Surrogate-model predictions

Compound & Space group & Case & Method & Result \\
\hline
monoclinic ZrO2 & - & interstitially diffusing Co in charge state 0 & surrogate r2SCAN & activation energy for migration 2.04 eV \\
cubic GaAs & - & complex of P replacing a Ga atom and a Co interstitial & ML-HSE06 & pair binding energy at total charge +3 -0.76 eV \\
SiC & P63mc & vacancy-mediated N diffusion, 4H, on Si's site, paired with a vacancy of Si, charge +3 & ML-predicted r2SCAN & migration barrier 6.39 eV \\
TiO2 & P42/mnm & Y on interstitial sites, q = +3, rutile & ML-estimated HSE06 & rate-limiting migration barrier 1.41 eV \\
C & Fd-3m & nearest-neighbor pair of Ba in place of one C atom and Al at a C site & ML-HSE06 & complex binding energy for total charge +3 4.53 eV \\
LaAlO3 & R-3c & +1 state of the N interstitial, rhombohedral & ML-HSE06 & migration energy 2.09 eV \\
diamond cubic Si & Fd-3m & Fe interstitial next to a Fe interstitial & surrogate HSE06 & binding energy of the 0 complex 0.35 eV \\
polar orthorhombic HfO2 & - & -5 state of In_Hf bound to a nearest-neighbour Hf vacancy & surrogate r2SCAN & rate-limiting migration barrier 2.35 eV \\